Surrogate-model predictions

{"formula": "monoclinic ZrO2", "case": "interstitially diffusing N in charge state -1", "xc": "surrogate r2SCAN", "migration barrier [eV]": 2.01}
{"formula": "diamond-cubic Ge", "case": "B at a site normally held by Ge directly beside a single Cr interstitial", "xc": "estimated HSE06", "binding energy with pair and constituents neutral [eV]": 1.15}
{"formula": "2H-AlN", "case": "As substituting for N with the As-on-N substitution as its nearest neighbour", "xc": "estimated HSE06", "binding energy for As_N(0) + As_N(0) → As_N–As_N(0) [eV]": 0.03}
{"formula": "diamond cubic Si", "case": "complex of a Be atom at an interstitial site and an extra, interstitial Fe atom", "xc": "ML-estimated HSE06", "remark": "shallow levels aren't counted", "thermodynamic +2/+1 level above the valence band [eV]": 0.02}
{"formula": "diamond", "case": "Mg on C's site next to interstitial O", "xc": "ML-estimated HSE06", "remark": "shallow levels aren't counted", "energy of the +1/0 transition above the valence band top [eV]": 1.21}
{"formula": "HfO2", "sg": "Pca21", "case": "indium in place of one hafnium atom next to an extra, interstitial fluorine atom", "xc": "estimated HSE06", "remark": "shallow levels aren't counted", "transition level above valence band (+1/0) [eV]": 0.67}
{"formula": "3C-SiC", "sg": "F-43m", "case": "Ge in place of one Si atom paired with a F_i interstitial", "xc": "ML-HSE06", "pair binding energy at total charge -1 [eV]": -0.02}
{"formula": "wurtzite ZnO", "sg": "P63mc", "case": "complex of Br in place of one O atom and a Zn atom at an interstitial site", "xc": "ML-HSE06", "remark": "shallow levels aren't counted", "ε(+3/+1) referenced to the valence band edge [eV]": 2.35}
{"formula": "α-aluminum(III) oxide", "sg": "#167", "case": "Be on the Al site complexed with the vanadium interstitial", "xc": "estimated HSE06", "pair binding energy (Be_{Al}[-1] + vanadium_{i}[-1] ⇌ (Be_{Al}-vanadium_{i})[-2], isolated defects minus complex) [eV]": 0.29}
{"formula": "bulk 2H-MoS2", "case": "one Cu atom in an interstitial position next to substitutional Mg on the Mo site", "xc": "ML-estimated HSE06", "remark": "shallow levels aren't counted", "energy of the -1/-2 transition above the valence band top [eV]": 0.62}
{"formula": "GeO2", "case": "Ge-site In with an adjacent Ge vacancy in charge state -5, rutile", "xc": "ML-HSE06", "migration barrier [eV]": 2.56}
{"formula": "rutile SnO2", "sg": "P42/mnm", "case": "nearest-neighbour pair of substitutional C on the O site and the F_O substitutional defect", "xc": "surrogate HSE06", "binding energy (attraction positive) for C_O(+2) + F_O(+1) → C_O–F_O(+3) [eV]": -0.36}
{"formula": "Hf0.5Zr0.5O2 in hafnia's polar orthorhombic form, with Hf and Zr in alternate (001) planes", "case": "substitutional Ag on the Zr sublattice next to Ga on the Hf site", "xc": "ML-estimated HSE06", "pair binding energy (Ag_Zr(0) + Ga_Hf(-1) → Ag_Zr–Ga_Hf(-1)) [eV]": 0.78}
{"formula": "α-quartz SiO2", "case": "interstitial Cu next to an extra F atom between lattice sites", "xc": "surrogate HSE06", "remark": "shallow levels aren't counted", "E_C − ε(0/-2) [eV]": 1.04}
{"formula": "β-Si3N4", "case": "As_N-C_N pair", "xc": "estimated HSE06", "remark": "shallow levels aren't counted", "transition level below conduction band (+3/+2) [eV]": 5.65}
{"formula": "bixbyite Y2O3", "case": "C on O's site next to N on O's site", "xc": "ML-predicted HSE06", "charge-conserving binding energy for C_O(+6) + N_O(-1) → C_O–N_O(+5) [eV]": 3.73}
{"formula": "wurtzite GaN", "case": "Re_Ga-Ti_Ga pair", "xc": "surrogate HSE06", "remark": "shallow levels aren't counted", "ε(+2/+1) above the valence band maximum [eV]": 1.95}
{"formula": "In2O3", "sg": "Ia-3", "case": "Cr interstitial [+1], bixbyite", "xc": "ML-predicted r2SCAN", "rate-limiting migration barrier [eV]": 0.74}
{"formula": "zinc-blende InP", "case": "Se_P-F_i pair", "xc": "ML-estimated HSE06", "complex binding energy, Se_P(+1) + F_i(-1) → Se_P–F_i(0) [eV]": 0.43}
{"formula": "orthorhombic Si2N2O", "case": "Ca on Si's site next to Na on Si's site", "xc": "ML-HSE06", "remark": "shallow levels aren't counted", "E(-3/-4) − E_VBM [eV]": 3.66}
{"formula": "wurtzite BeO", "sg": "P63mc", "case": "one N atom in place of a host O atom as a nearest neighbour of the Sr-on-Be substitution", "xc": "ML-HSE06", "binding energy (positive if they attract) (N_O(+1) + Sr_Be(+1) → N_O–Sr_Be(+2)) [eV]": 1.69}
{"formula": "HfSiO4", "sg": "I41/amd", "case": "Mo substituting for Si next to a Ti atom occupying a Si site", "xc": "surrogate HSE06", "remark": "shallow levels aren't counted", "transition level below conduction band (-2/-3) [eV]": 0.47}